Values estimated by a neural network.

ML-HSE06 hybrid DFT predicts that LuN (Fm-3m) has an electronic dielectric constant of 8.6. ML-r²SCAN and r²SCAN+rVV10 gives orthorhombic YMnInTe3 (Cmcm) an electronic dielectric constant of 9.6.